# Learned estimates of DFT results for real and hypothetical materials

formula; symmetry; theory; result
tetragonal Ti2PdAg2 intermetallic; I41/amd, tetragonal; ML-r²SCAN; ω_p 2.54 eV
tetragonal TiVGeSi3; I4mm, tetragonal; ML-r²SCAN; ω_p 3.44 eV
tetragonal U5Ni4In intermetallic; P4/m, tetragonal; ML-r2SCAN, from the Fermi surface; average Drude plasma frequency 1.88 eV
Sn3AsTeSe; P21/m; ML-r2SCAN+rVV10; ω_p 3.12 eV
monoclinic La2NiSn2 intermetallic; C2/m, monoclinic; ML-r²SCAN; ω_p 1.95 eV
orthorhombic ScTiIn intermetallic; Cmcm, orthorhombic; ML-r²SCAN; ω_p 2.11 eV
orthorhombic lanthanum yttrium gallium carbide La2Y2GaC; Immm, orthorhombic; ML-r²SCAN; ω_p 2.58 eV
tetragonal FeZn2Ga intermetallic; I4/mmm, tetragonal; ML-r²SCAN; ω_p 3.45 eV
Hf2ScTiAl4; P-4; ML-r²SCAN; ω_p 3.14 eV
monoclinic lanthanum copper aluminum germanide LaCu2AlGe; Cm, monoclinic; ML-r²SCAN; ω_p 4.34 eV
Mo2Fe21C6; Fm-3m; ML-r²SCAN; ω_p 2.32 eV
CuPt5P; P4/mmm; ML-r²SCAN; ω_p 5.26 eV
tetragonal Sn2MnCu intermetallic; P4/mmm, tetragonal; ML-r²SCAN; ω_p 5.90 eV
tetragonal promethium magnesium copper antimonide PmMg2Cu4Sb4; I4/mmm, tetragonal; ML-r²SCAN; Drude plasma frequency calculated with r2SCAN 3.39 eV
rhombohedral lanthanum zinc selenide La2Zn2Se; R-3m, rhombohedral; ML-r²SCAN; ω_p 2.72 eV
Hf27Ga6Re4As4; I4/mmm; ML-r²SCAN; ω_p 1.91 eV